Surrogate-model predictions.

ML-r²SCAN predicts that the (310) facet of magnesium orthosilicate (I-4) (from the bulk band edges) has an ionisation energy of 7.66 eV.
ML-r²SCAN predicts that NdRu4B4 (I41/acd) has a bulk modulus of 252 GPa.